Machine-learning estimates, not calculations

Ag(001)/CaZrO3(001)
functional: estimated r2SCAN+rVV10
remark: this method failed a lab check: a work of adhesion's change between two substrates
interfacial work of separation: 0.78 J m-2

Ag(110)/Ga2AsP(112) [zincblende (110)] interface
functional: estimated r2SCAN+rVV10
remark: this method failed a lab check: work of separation
interfacial work of separation: 1.15 J m-2

P63/mmc Co(10-10) on Fm-3m Rh(100)
functional: estimated r2SCAN+rVV10
interfacial work of separation: 4.34 J m-2

TiTc(111)/VNi3(112) interface
functional: estimated r2SCAN+rVV10
interfacial work of separation: 4.46 J m-2

NbAu2(10-11)/AgSbF6(110) interface
functional: estimated r2SCAN+rVV10
remark: this method failed a lab check: work of separation
interfacial work of separation: 1.39 J m-2

BaNbO3(100)/RuAs2(101) interface
functional: estimated r2SCAN+rVV10
remark: this method failed a lab check: work of separation
interfacial work of separation: 2.17 J m-2

Nb4O5(100)/Ta(100) interface
functional: estimated r2SCAN+rVV10
interfacial work of separation: 4.26 J m-2

Ta3Al2C(100)/CaMoO4(112) interface
functional: estimated r2SCAN+rVV10
remark: this method failed a lab check: work of separation
interfacial work of separation: 1.9 J m-2

BiInO3(110)/CoAl2O4(100) interface
functional: estimated r2SCAN+rVV10
interfacial work of separation: 1.42 J m-2

Fd-3m YPt2(111) on F-43m AlP(110)
functional: estimated r2SCAN+rVV10
remark: this method failed a lab check: work of separation
interfacial work of separation: 2.14 J m-2

Ni(100)/PrMg2(110) interface
functional: estimated r2SCAN+rVV10
interfacial work of separation: 3.4 J m-2

Li(110)/CuAl2(110) interface
functional: estimated r2SCAN+rVV10
interfacial work of separation: 1.91 J m-2